Nd₃InS₆ (#58) by ML-DFT-r2SCAN → high-frequency relative permittivity 7.5
MgHf(BO₃)₂ (#148) by ML-DFT-HSE06 → high-frequency relative permittivity 3.2
Ca₈Te₆SeS (#129) by ML-r²SCAN and r²SCAN+rVV10 → high-frequency relative permittivity 5.7
RbBa(NH₂)₃ (#15) by ML-DFT-HSE06 → high-frequency relative permittivity 2.7
Ba8Lu4S12BrF3 (R3m) by ML-DFT-HSE06 → high-frequency relative permittivity 4.4
NaHoSiS4 (P212121) by ML-DFT-HSE06 → high-frequency relative permittivity 4.5
SeMoO₄ (#141) by ML-DFT-HSE06 → high-frequency relative permittivity 5.4
Mg₂CuGaSe₄ (#11) by ML-DFT-r2SCAN → high-frequency relative permittivity 6.5